This document contains no calculations or measurements, only machine-learned estimates of what each named method would give. Some random noise has been added.

Property: interface segregation energy; system: Cr at an interstitial site sitting between the ErSi film and the Ge(001) surface (remark: an idealized interface); surrogate r2SCAN value: about -2.07 eV.
Within the surrogate r2SCAN approximation, the segregation energy (minimum dopant energy over interface sites minus its energy within the semiconductor) for the P_Si substitutional defect sitting between the Ir film and the Si(111) surface (remark: an idealized interface) takes the value -0.9 eV.
In the surrogate r2SCAN description of an extra Na atom between lattice sites placed at the amorphous Sc0.9Hf0.1O1.55-on-Si(001) interface (remark: an idealized interface; a learned potential made the glass), the segregation energy (negative when the best interface site is more stable than a site inside the semiconductor) is -3.1 eV.
The surrogate r2SCAN value of the dopant segregation energy (best interface site relative to the semiconductor interior, negative if the interface is preferred) for one Ta atom in an interstitial position in the interfacial region of GdSi2/Si(110) (remark: an idealized interface) is -2.9 eV.
For a system consisting of Al at an interstitial site at the Si(111) face beneath a layer of PdGe (MnP type) (remark: an idealized interface), the surrogate r2SCAN bulk-to-interface transfer energy (dopant energy at the best interface site minus that in the semiconductor) is -2.1 eV.
Here the segregation energy (negative when the best interface site is more stable than a site inside the semiconductor) for one Na atom in an interstitial position at the buried interface of V-covered Si(110) (remark: an idealized interface) is given by surrogate r2SCAN as -2.1 eV.
Surrogate r2SCAN puts the segregation energy (negative when the best interface site is more stable than a site inside the semiconductor) for the Au_i defect at the junction of YSe (relaxed from COD 1538958) and SiGe(001) (remark: an idealized interface) at -2.8 eV.
Surrogate r2SCAN | an extra Mo atom between lattice sites at the plane of contact between AgZn (relaxed from COD 9008800) and Si(111) (remark: an idealized interface) | segregation energy (energy change on moving the dopant from inside the semiconductor to its most stable interface site) | -1.4 eV
